Surrogate-model predictions

Formula  Case  Functional  Binding energy E_b for Fermi energy at mid-gap (positive if bound) [eV]
low quartz (SiO₂)  I_{O}–Hᵢ complex  surrogate HSE  -0.02